# Machine-learning estimates for possibly hypothetical materials (not calculations)

| formula | symmetry | functional | bulk modulus [GPa] |
|---|---|---|---|
| NiGa5Ge2 | P-42m, #111 | ML-r2SCAN meta-GGA | 77 |
| TaTiC | P-3m1, #164 | ML-DFT (PBEsol) | 198 |